According to ML-DFT (r2SCAN), glassy (Ta2O5)0.444(Al2O3)0.169(SiO2)0.274(MgO)0.113 (remark: a learned potential made the glass) has a formation energy of -3.0 eV/atom.